Within ML-r2SCAN+rVV10 with HSE06 band edges, gold(110)/gallium selenide monolayer (remark: this method failed a lab check) is found to have a Schottky barrier height for electrons of 0.8 eV.